Machine-learning estimates, not calculations

Within ML-predicted HSE06, the Ga_O-Ti_Ge pair in quartz-type GeO2 (remark: shallow levels aren't counted) is found to have a +3/+1 ionization level above the VBM of 2.21 eV.